Approximate values from a learned model.

Crystal  Symmetry  System  Theory  Remark  E_f(defect) at EF = (EV + EC)/2 for the most favorable chemical potentials [eV]
ZrSnO4  Cmmm  In on Sn's site  an ML model of the study of a defect (r2SCAN, against HSE06's band edges)  further charges may be stable  0.63
tungsten trioxide  Pnma, orthorhombic  vanadium dopant on a W site  an ML model of the study of a defect (r2SCAN, against HSE06's band edges)  further charges may be stable  1.25